Output of a DFT surrogate for materials that may not exist (not simulated directly)

ML-r²SCAN+rVV10 with HSE06 band edges gives monoclinic PbTi$_3$O$_7$ (001) on hexagonal BaAgSb (11-20) a valence offset (film less substrate) of -2.93 eV.
ML-r²SCAN+rVV10 with HSE06 band edges predicts that orthorhombic PbBr$_2$ (001) on tetragonal Cs$_2$HgO$_2$ (001) has a valence offset (film less substrate) of -1.26 eV.
ML-r²SCAN+rVV10 with HSE06 band edges predicts that F-43m GaN(110) on Aea2 Si2CN4(100) has a valence offset (film less substrate) of 0.21 eV.
ML-r²SCAN+rVV10 with HSE06 band edges gives cubic ScPtSb (100) on rhombohedral NaErS$_2$ (10-14) (remark: 4f levels left out) a valence offset (film less substrate) of 2.71 eV.
ML-r²SCAN+rVV10 with HSE06 band edges gives cubic Na$_2$O (111) on cubic SrSe (100) a valence offset (film less substrate) of -0.55 eV.
ML-r²SCAN+rVV10 with HSE06 band edges predicts that orthorhombic YFeO$_3$ (001) on monoclinic Nb$_2$O$_5$ (100) has a valence offset (film less substrate) of 0.69 eV.
ML-r²SCAN+rVV10 with HSE06 band edges predicts that monoclinic Ca$_3$WO$_6$ (10-1) on rhombohedral Ba$_3$As$_2$O$_8$ (0001) has a valence offset (film less substrate) of 0.72 eV.
ML-r²SCAN+rVV10 with HSE06 band edges predicts that hexagonal Ba$_4$Ta$_2$O$_9$ (10-12) on tetragonal BaTe$_3$ (100) has a valence offset (film less substrate) of -1.72 eV.
ML-r²SCAN+rVV10 with HSE06 band edges gives P4/nmm ThOS(001) on F-43m AlAs(100) a valence offset (film less substrate) of -1.71 eV.
ML-r²SCAN+rVV10 with HSE06 band edges predicts that cubic SrF$_2$ (110) on cubic ZnTe (100) has a valence offset (film less substrate) of -5.39 eV.
ML-r²SCAN+rVV10 with HSE06 band edges predicts that orthorhombic Mg$_2$SiO$_4$ (101) on hexagonal ZnO (0001)A has a valence offset (film less substrate) of -0.99 eV.
ML-r²SCAN+rVV10 with HSE06 band edges predicts that monoclinic Ca$_3$WO$_6$ (001) on monoclinic Li$_3$TaO$_4$ (001) has a valence offset (film less substrate) of 0.22 eV.
ML-r²SCAN+rVV10 with HSE06 band edges predicts that trigonal BaMg$_2$P$_2$ (0001) on trigonal CaCd$_2$P$_2$ (10-11) has a valence offset (film less substrate) of -0.48 eV.
ML-r²SCAN+rVV10 with HSE06 band edges predicts that P21/c La2Si2O7(011) on P4/nmm SnO(001) has a valence offset (film less substrate) of -1.68 eV.
ML-r²SCAN+rVV10 with HSE06 band edges predicts that cubic CdF$_2$ (110) on cubic AgI (110) has a valence offset (film less substrate) of -3.57 eV.
ML-r²SCAN+rVV10 with HSE06 band edges gives rhombohedral CdCl$_2$ (0001) on hexagonal CaAgAs (10-10) a valence offset (film less substrate) of -4.94 eV.
ML-r²SCAN+rVV10 with HSE06 band edges gives orthorhombic PbO (100) on rhombohedral RbErO$_2$ (10-14) (remark: 4f levels left out) a valence offset (film less substrate) of -0.22 eV.
ML-r²SCAN+rVV10 with HSE06 band edges gives cubic K$_2$SiF$_6$ (111) on tetragonal Ba$_2$ZrO$_4$ (001) a valence offset (film less substrate) of -5.18 eV.
ML-r²SCAN+rVV10 with HSE06 band edges gives trigonal La$_2$O$_3$ (0001) on orthorhombic Ca$_2$Ga$_2$O$_5$ (010) a valence offset (film less substrate) of -0.05 eV.
ML-r²SCAN+rVV10 with HSE06 band edges gives trigonal TiS$_2$ (0001) on cubic MgO (100) a valence offset (film less substrate) of 0.78 eV.
ML-r²SCAN+rVV10 with HSE06 band edges predicts that rhombohedral FeBO$_3$ (10-14) on orthorhombic Cs$_2$P$_3$ (111) has a valence offset (film less substrate) of -2.94 eV.
ML-r²SCAN+rVV10 with HSE06 band edges gives orthorhombic OsAs$_2$ (010) on cubic ZnAl$_2$S$_4$ (111) a valence offset (film less substrate) of 0.70 eV.
ML-r²SCAN+rVV10 with HSE06 band edges predicts that Fm-3m KCl(100) on P-43m Cu3TaS4(100) has a valence offset (film less substrate) of -2.13 eV.
ML-r²SCAN+rVV10 with HSE06 band edges gives R-3m RbLuS2(10-11) on I41/a BaWO4(001) a valence offset (film less substrate) of 2.99 eV.